These calculated values have been blurred a little, so none is exact.

In this work, the monovacancy formation energy for V(Au)-mediated Pd(Au) diffusion in fcc Au at the approximate r2SCAN meta-GGA level is about 0.4 eV.
The approximate HSE06 hybrid DFT value of the segregation energy E_seg from the GaAs interior for O substituting for As at the Al₀.₅Ga₀.₅As/GaAs(001) heterointerface (1.56×10¹⁴ per cm²) is about -1.0 eV.
What does approximate r2SCAN meta-GGA give for the interface segregation energy E_seg with respect to bulk Si of Ge on (001) Si with Pb substitution for either Ge or Si at the interface (0.84×10¹⁴ per cm²)? -0.06 eV.
The approximate r2SCAN meta-GGA data give the solute-vacancy binding energy (positive = attractive) for V(Ni)-mediated W(Ni) diffusion in fcc Ni as 0.14 eV.
For the Ba₅Sb₄(100)/SiC₂N₄(100) interface, the valence-band edge of Ba₅Sb₄ above that of SiC₂N₄ expected from approximate r2SCAN+rVV10 with HSE06 band edges is about 2.52 eV.
For reference, the approximate HSE06 hybrid DFT interface segregation energy E_seg with respect to bulk Ge for Na in an interfacial interstitial site of the Ge-on-Si(001) heterostructure (1.69×10¹⁴ per cm²) is about -0.10 eV.
For V(Ga)-mediated Si(Ga) diffusion in β-Ga₂O₃ (q = -2) (remark: r2SCAN's barrier changed by +0.40 eV from the smaller supercell to the larger, so it may not be converged in the cell's size), the approximate HSE06 hybrid DFT energy barrier for migration within the (1 0 0) plane is 3.22 eV.
Based on approximate HSE06 hybrid DFT, the impurity energy in bulk Si₀.₇₅Ge₀.₂₅ relative to bulk silicon for the Si₀.₇₅Ge₀.₂₅/Si(001) heterostructure with an interfacial Ge or Si atom replaced by Sb (1.69×10¹⁴ per cm²) (remark: the alloy is an ordered stand-in) is estimated at about -0.08 eV.
The short answer is that the approximate r2SCAN+rVV10 with HSE06 band edges valence-band edge of TeO₂ above that of GeSe for the TeO₂(100)/GeSe(100) interface is -1.11 eV.
Entry for the fluorine interstitial defect at the interface formed by Si₀.₇₅Ge₀.₂₅ on the (110) face of silicon (0.6×10¹⁴ per cm²) (remark: the alloy is an ordered stand-in): approximate r2SCAN meta-GGA interface segregation energy E_seg with respect to bulk Si = about -0.1 eV.
For a NiAs/O-terminated diamond(100) Schottky junction (remark: this method failed its lab check), the p-type Schottky barrier at the approximate r2SCAN with HSE06 band edges level of theory is 2.8 eV.
As for an O–O defect pair (OS–OS) in 2H-MoS₂ (P6₃/mmc, #194), the binding energy (Fermi level at the valence band maximum, positive means attraction) with approximate HSE06 hybrid DFT comes out at about 0.53 eV.
Estimated migration barrier for 3D diffusion for V(Ta)-mediated Zr(Ta) diffusion in bcc Ta (approximate r2SCAN meta-GGA): about 1.2 eV.
For V(Y)-mediated Fe(Y) diffusion in rhombohedral YOF (q = -3, unpaired electrons: 5), we find the approximate r2SCAN meta-GGA energy barrier for migration within the (0 0 1) plane to be about 2.57 eV.
As for Ca-doped hcp-Co at 450 K, the E_seg,min with approximate r2SCAN meta-GGA comes out at about -1.29 eV.
With the approximate HSE06 + SOC functional, the valence-band edge of ZnTe above that of MgS₀.₄₃₇₅Te₀.₅₆₂₅ for the ZnTe/MgS₀.₄₃₇₅Te₀.₅₆₂₅ heterojunction on GaSb(001) works out to about 0.7 eV.
As for tetragonal GeO₂(100) on a monoclinic Al₂O₃(100) substrate, the work of separation W_sep with approximate r2SCAN+rVV10 comes out at about 0.34 J m⁻².
Applied to a N–B defect pair (NO–BSi) in alpha-quartz SiO₂ (P3₂21, #154), approximate HSE06 hybrid DFT gives the binding energy (neutral defects, positive means attraction) as 1.60 eV.
